Neural-network predictions for materials that may not exist:

| formula | space group | case | functional | remark | result |
|---|---|---|---|---|---|
| amorphous germanium-tellurium-sulfur (31 at.% Ge, 10 at.% Te and 59 at.% S) | - | - | an ML model of a learned potential | - | mass density 2.9 g/cc |
| (0001)-oriented Mg surface | P6/mmm, hexagonal | - | ML-r²SCAN | - | WF 3.8 eV |
| Mn4ON | I41md, tetragonal | neutral N vacancy, N-rich | ML-r²SCAN | - | E_f 1.5 eV |
| (110)-oriented Th4Pd15Zn surface | Cm, monoclinic | - | ML-r²SCAN | - | WF 4.1 eV |
| AlAs–InGaAs (In fraction 0.25) heterointerface on InP(001) | - | - | ML-HSE06 + SOC | this method failed a lab check | E_v(first layer) - E_v(second layer) -0.5 eV |
| TaTe2 bilayer | - | - | ML-r²SCAN+rVV10 | this method failed a lab check | reversible work of separation per unit interface area 0.41 J m-2 |
| amorphous Fe42Sb15Se43 | - | - | ML-r²SCAN+rVV10 | a learned potential made the glass | mass density 5.8 g/cc |
| Sc2BiSbPdPt | C2/m | at 300 K | ML-r²SCAN | - | isotopically pure lattice thermal conductivity 5 W m-1 K-1 |